Surrogate-model predictions

At the ML-estimated r2SCAN+rVV10 level, hexagonal TaSi₂(101̄1) deposited on tetragonal Ta₅Ge₃(110) shows a work of separation per unit area of 4.14 J m⁻².

At the ML-estimated r2SCAN+rVV10 level, orthorhombic Ag₃PSe₄(110) deposited on cubic RbBr(100) shows a work of separation per unit area of 0.22 J m⁻².

According to ML-estimated r2SCAN+rVV10, cubic TaC(100) deposited on cubic PbTe(100) (remark: this method failed a lab check: work of separation) has a work of separation per unit area of 1 J m⁻².

According to ML-estimated r2SCAN+rVV10, Fm-3m Al(100) on I4/mcm Ir3Si(101) has a work of separation per unit area of 4.45 J m⁻².

At the ML-estimated r2SCAN+rVV10 level, tetragonal Pt₃Ge(112) deposited on tetragonal CuInS₂(110) (remark: this method failed a lab check: work of separation) shows a work of separation per unit area of 1.52 J m⁻².

At the ML-estimated r2SCAN+rVV10 level, tetragonal FeNi(001) deposited on cubic CdS(110) (remark: this method failed a lab check: work of separation) shows a work of separation per unit area of 1.79 J m⁻².

At the ML-estimated r2SCAN+rVV10 level, orthorhombic MgSiN₂(010) deposited on tetragonal Ba₂OTe(001) shows a work of separation per unit area of 0.79 J m⁻².

According to ML-estimated r2SCAN+rVV10, Fm-3m Au(100) on Fdd2 Sr3As4(010) (remark: this method failed a lab check: work of separation) has a work of separation per unit area of 1.38 J m⁻².

According to ML-estimated r2SCAN+rVV10, fcc Cu(100) deposited on cubic CdSe(110) (remark: this method failed a lab check: work of separation) has a work of separation per unit area of 1.35 J m⁻².

At the ML-estimated r2SCAN+rVV10 level, hexagonal Sr(101̄0) deposited on trigonal Sc₂C(0001) shows a work of separation per unit area of 1.38 J m⁻².

According to ML-estimated r2SCAN+rVV10, fcc Ni(100) deposited on orthorhombic Cd₂GeAs₄(001) (remark: this method failed a lab check: work of separation) has a work of separation per unit area of 2.21 J m⁻².

At the ML-estimated r2SCAN+rVV10 level, hexagonal Sr(101̄1) deposited on hexagonal Cr₂AlC(0001) shows a work of separation per unit area of 2.04 J m⁻².

At the ML-estimated r2SCAN+rVV10 level, cubic LiZn(110) deposited on cubic GaN(110) (remark: this method failed a lab check: work of separation) shows a work of separation per unit area of 1.78 J m⁻².

According to ML-estimated r2SCAN+rVV10, tetragonal NbTe₄(100) deposited on monoclinic ZnWO₄(111) (remark: this method failed a lab check: work of separation) has a work of separation per unit area of 0.36 J m⁻².

At the ML-estimated r2SCAN+rVV10 level, orthorhombic IrGe(001) deposited on orthorhombic RbO(001) (remark: this method failed a lab check: work of separation) shows a work of separation per unit area of 0.52 J m⁻².

According to ML-estimated r2SCAN+rVV10, orthorhombic BaAg₂(011) deposited on tetragonal AgInS₂(101) (remark: this method failed a lab check: work of separation) has a work of separation per unit area of 1.36 J m⁻².

At the ML-estimated r2SCAN+rVV10 level, hexagonal YB₂(112̄0) deposited on fluorite-type HgF₂(110) (remark: this method failed a lab check: work of separation) shows a work of separation per unit area of 5.55 J m⁻².

At the ML-estimated r2SCAN+rVV10 level, Fm-3m Ac(100) on P63/mmc Ti3AlC2(0001) shows a work of separation per unit area of 2.31 J m⁻².

At the ML-estimated r2SCAN+rVV10 level, cubic LaMg(100) deposited on TaN(112̄0) (P6̄m2) shows a work of separation per unit area of 2.85 J m⁻².

According to ML-estimated r2SCAN+rVV10, bcc Mo(110) deposited on C15 YPt₂(111) has a work of separation per unit area of 4.19 J m⁻².

According to ML-estimated r2SCAN+rVV10, cubic PmPo(100) deposited on cubic ScPdSb(110) (remark: this method failed a lab check: work of separation) has a work of separation per unit area of 1.33 J m⁻².

According to ML-estimated r2SCAN+rVV10, Pm-3m NbRh3(110) on I41/amd Mo2N(100) has a work of separation per unit area of 3.97 J m⁻².

According to ML-estimated r2SCAN+rVV10, orthorhombic Ca₂Sn(001) deposited on hexagonal AlN(112̄0) has a work of separation per unit area of 1.27 J m⁻².

At the ML-estimated r2SCAN+rVV10 level, Pm-3m Pd3Sn(111) on R-3c InF3(11-20) (remark: this method failed a lab check: work of separation) shows a work of separation per unit area of 0.59 J m⁻².